Output of a DFT surrogate for real and hypothetical materials (not calculations)

When FePdP [Pnma] is calculated with ML-r²SCAN, the Drude plasma energy ħΩ_p is 1.99 eV.
When orthorhombic Mg8Ga12Co7Pd3Rh3 [Pmm2, #25] is calculated with ML-r²SCAN, the Drude plasma energy ħΩ_p is 2.85 eV.
When Ca2AuPt3Mn4 [P-4m2] is calculated with ML-r²SCAN, the Drude plasma energy ħΩ_p is 2.63 eV.
We ran ML-r²SCAN on trigonal La3ZnCu11Au2 [P3, #143] and found that its Drude plasma energy ħΩ_p is 3.36 eV.